Surrogate-model predictions

Fm-3m K2PtCl6(111) on R-3m BaSiF6(11-20) / ML-predicted r2SCAN+rVV10 / work of separation W<sub>sep</sub>: 0.33 J/m²
P-6m2 NbN(10-12)/Im-3m W(111) stack / ML-predicted r2SCAN+rVV10 / work of separation W<sub>sep</sub>: 4.76 J/m²
Pnma Ca<sub>2</sub>Si(001)/Amm2 BaTiO<sub>3</sub>(100) stack / ML-predicted r2SCAN+rVV10 / work of separation W<sub>sep</sub>: 2.12 J/m²
Pm-3m HoTl(100) on Pm-3m Rb3AuO(100) / ML-predicted r2SCAN+rVV10 (remark: this method failed a lab check: work of separation) / work of separation W<sub>sep</sub>: 1.53 J/m²
P4/mmm TiAlN2(110) [rock salt (100)] on P42/m PdS(001) / ML-predicted r2SCAN+rVV10 (remark: this method failed a lab check: work of separation) / work of separation W<sub>sep</sub>: 1.99 J/m²
R-3m PtTe(0001)/P4/mbm Ta<sub>3</sub>B<sub>2</sub>(100) stack / ML-predicted r2SCAN+rVV10 / work of separation W<sub>sep</sub>: 2.05 J/m²
I-4 Zr<sub>3</sub>Te(110)/R-3m B<sub>13</sub>C<sub>2</sub>(01-12) stack / ML-predicted r2SCAN+rVV10 / work of separation W<sub>sep</sub>: 5.11 J/m²
C2/m NbTe<sub>2</sub>(10-1)/Cmcm ZrSi(010) stack / ML-predicted r2SCAN+rVV10 / work of separation W<sub>sep</sub>: 1.02 J/m²
I4<sub>1</sub>/amd Sn(100)/Fm-3m ThO<sub>2</sub>(110) stack / ML-predicted r2SCAN+rVV10 (remark: this method failed a lab check: work of separation) / work of separation W<sub>sep</sub>: 0.59 J/m²
Fm-3m NaBr(110)/I-42d CuPN<sub>2</sub>(110) stack / ML-predicted r2SCAN+rVV10 / work of separation W<sub>sep</sub>: 0.43 J/m²
R-3m KSmS<sub>2</sub>(10-14)/P6<sub>3</sub>/mmc BN(0001) stack / ML-predicted r2SCAN+rVV10 / work of separation W<sub>sep</sub>: 0.24 J/m²
P6/mmm YSi2(10-10) on R-3m NaHoS2(0001) / ML-predicted r2SCAN+rVV10 (remark: this method failed a lab check: work of separation) / work of separation W<sub>sep</sub>: 0.32 J/m²